Properties predicted by machine learning for real and hypothetical materials

Formula  Symmetry  Case  Functional  Remark  Result
L12 VRh3 (100)/trigonal Ge2As2Te5 (0001)  -  -  ML-r2SCAN+rVV10 with HSE06 band edges  this method failed a lab check  n-type barrier height 0.0 eV
Ag2TiF6  P-31m  -  ML-r²SCAN  -  estimated bandgap 2.6 eV
VZn7PdAu  I-43m  -  ML-r2SCAN+rVV10  -  G-modulus 51 GPa
Mn2CrCo3Te8  Fd-3m  -  ML-r2SCAN+U  without LO-TO splitting  highest phonon wavenumber at q = 0 (without LO–TO splitting) 245 cm^-1
Sn2Pd12As7  P-3  -  ML-r²SCAN  -  estimated bandgap 0.0 eV
YAl3  P63/mmc  V_Al^{0}, Al-rich regime  ML-r²SCAN  -  E_form 1.6 eV
NNi2Sn  Fm-3m  -  ML-r²SCAN  -  bulk resistivity at room temperature 32 μΩ·cm
Ti2N  P-31m  (10-11)-oriented surface  ML-r²SCAN  -  electron work function 2.9 eV
Ag2Be9S10  P-4m2  V_S migration, ion charge: -2, path: the easiest  ML-r2SCAN on a learned potential's paths  -  diffusion energy barrier 1.3 eV
Im-3m Mo(110) on P3121 Se(10-10)  -  -  ML-r2SCAN+rVV10  this method failed a lab check  separation work 3.6 J m-2
In0.125Ga0.875As0.0625P0.9375/Al0.3125Ga0.6875As0.25P0.75 on Al0.5Ga0.5P(001)  -  -  ML-HSE06 + spin-orbit coupling  this method failed a lab check  conduction-band edge of Al0.3125Ga0.6875As0.25P0.75 above that of In0.125Ga0.875As0.0625P0.9375 -0.1 eV
Cd2TeSe  P-4m2  Cu_Cd  an ML model of the study of a defect (r2SCAN+rVV10, against HSE06's band edges, with one trapped carrier's self-interaction removed)  further charges may be stable  E_f(defect) at EF = (EV + EC)/2 for the most favorable chemical potentials 0.5 eV
FeNb3Se8S2  Pm  -  ML-r2SCAN+rVV10  -  intraband plasma frequency 1.6 eV
Co2Rh  Pnma  (210)-oriented surface  ML-r²SCAN  -  surface formation energy 2.3 J m-2
MgBe2Hg9Te8Se4  Pna21  -  ML-r²SCAN  -  εs 19
Si2Te3  P-31m  (10-10)-oriented surface  ML-r²SCAN  -  electron work function 4.7 eV
CaCeHfPN5  Fmmm  temperature: 300 K  ML-r²SCAN  -  isotopically pure lattice thermal conductivity 5 W/mK
Al3BC3  P-3c1  B on Al's site  ML-r2SCAN with HSE06 band edges  further charges may be stable  (0/-1) CTL above the VBM 2.4 eV
amorphous Ti81Y19 oxide  -  -  ML-r2SCAN with HSE06's shift  a learned potential made the glass; this method failed a lab check  estimated Tauc optical gap 4.1 eV
amorphous Si66Sc34 oxynitride with 7% N  -  -  ML-r²SCAN  a learned potential made the glass  per-atom formation energy -3.0 eV atom⁻¹
Sr3InO  Pm-3m  -  ML-r²SCAN  -  mean linear CTE at 300 K 15 10⁻⁶/K
SrCaTh2Cr2N8  C2/c  -  ML-r²SCAN  -  electronic contribution to the dielectric constant from r2SCAN 7.0
MgCu3Zn3  I-43m  -  ML-r²SCAN  -  intraband plasma frequency 6.4 eV
PbTiO3/AgNbO3 heterojunction on KTaO3(001)  -  -  an ML model of a dielectric-dependent hybrid + spin-orbit coupling  this method failed a lab check  valence-band edge of PbTiO3 above that of AgNbO3 0.3 eV